crystal; symmetry; theory; spin polarization of the current [%]
PdNiRuSn; F-43m; ML-DFT (r2SCAN); 43